Estimated by a model fitted to DFT

formula  case  method  binding energy of the complex for Fermi level at the host's own trapped hole's level (positive if bound) [eV]
ferroelectric orthorhombic HfO₂  (Zr_{Hf} + Feᵢ) complex  ML-predicted HSE  0.05